Machine-learning estimates, not calculations

Q: What does surrogate r2SCAN+rVV10 give for orthorhombic V$_{3}$B$_{4}$(001)/cubic RbF(100) (remark: this method failed a lab check: work of separation)?
A: The ideal work of separation is 0.52 J/m2.

Task: estimate the surrogate r2SCAN+rVV10 result for fcc Pt(111)/trigonal Ti$_{3}$O(0001).
Answer: ideal work of separation 6.57 J/m2

Task: estimate the surrogate r2SCAN+rVV10 result for antiperovskite Ti$_{3}$AlC(100)/spinel Co$_{3}$O$_{4}$(100) (remark: this method failed a lab check: work of separation).
Answer: ideal work of separation 6.89 J/m2

Q: What does surrogate r2SCAN+rVV10 give for hexagonal Hf(10-11)/cubic ZrIr$_{3}$(100)?
A: The ideal work of separation is 6.62 J/m2.

Task: estimate the surrogate r2SCAN+rVV10 result for hexagonal ScB$_{2}$(10-11)/tetragonal Na$_{2}$HgO$_{2}$(110) (remark: this method failed a lab check: work of separation).
Answer: ideal work of separation 3.56 J/m2

Q: What does surrogate r2SCAN+rVV10 give for Pnma GeS(100) on R-3m MgCN2(11-20)?
A: The ideal work of separation is 0.39 J/m2.

Q: What does surrogate r2SCAN+rVV10 give for Fd-3m YRh2(110) on R-3m KLaO2(10-14) (remark: this method failed a lab check: work of separation)?
A: The ideal work of separation is 1.39 J/m2.

Task: estimate the surrogate r2SCAN+rVV10 result for the Cd(0001)–B-terminated TaB$_{2}$(0001) interface (remark: this method has passed no lab check, and failed one on pairs that react).
Answer: ideal work of separation 1.49 J/m2

Task: estimate the surrogate r2SCAN+rVV10 result for fluorite-type PtIn$_{2}$(111)/cubic Nb$_{3}$Sn(111).
Answer: ideal work of separation 2.78 J/m2

Q: What does surrogate r2SCAN+rVV10 give for hexagonal Nb$_{3}$S$_{4}$(10-10)/monoclinic Pt$_{3}$Si(10-1)?
A: The ideal work of separation is 1.88 J/m2.

Q: What does surrogate r2SCAN+rVV10 give for cubic HoTe(100)/cubic AcH$_{2}$(110)?
A: The ideal work of separation is 0.99 J/m2.

Q: What does surrogate r2SCAN+rVV10 give for La(001) on Si-ended V3Si(111) (A15 structure) (remark: this method has passed no lab check, and failed one on pairs that react)?
A: The ideal work of separation is 2.79 J/m2.

Q: What does surrogate r2SCAN+rVV10 give for the Li(110)–Nb$_{2}$C(0001) interface (remark: this method has passed no lab check, and failed one on pairs that react)?
A: The ideal work of separation is 2.29 J/m2.

Task: estimate the surrogate r2SCAN+rVV10 result for hexagonal WS$_{2}$(0001)/fluorite-type HgF$_{2}$(110).
Answer: ideal work of separation 0.36 J/m2

Task: estimate the surrogate r2SCAN+rVV10 result for cubic ScSe(100)/cubic TiW(111) [bcc (111)].
Answer: ideal work of separation 2.14 J/m2

Q: What does surrogate r2SCAN+rVV10 give for hexagonal AlB$_{2}$(0001)/cubic Si(100) (remark: this method failed a lab check: work of separation)?
A: The ideal work of separation is 2.33 J/m2.